Please note that all values here are machine-learned estimates of the indicated method's results, not actual calculations or measurements. Some random noise has been added.

For a system consisting of an interface holding Cl at a coverage of 1/3 ML between Nb(110) and Mo2C(111) (remark: not checked against measurements), the surrogate DFT-r2SCAN relaxed interfacial work of separation is about 1.5 J m-2.
The short answer is that the surrogate DFT-r2SCAN interfacial dopant segregation energy for substitutional Sb at an interface site in the ScGe/Si(110) stack (remark: an idealized interface) is -1.03 eV.
When the Sn(100)/β-gallia-structured Al2O3(100) interface with H impurities at 9.2e14 cm⁻² (remark: not checked against measurements) is treated with surrogate DFT-r2SCAN, the relaxed work of separation is 0.11 J m-2.
In surrogate DFT-HSE06, the association energy (neutral defects, energy released on pairing) associated with Bi on O's site next to interstitial Pt in ceria (CeO2) (Fm-3m) is 3.3 eV.
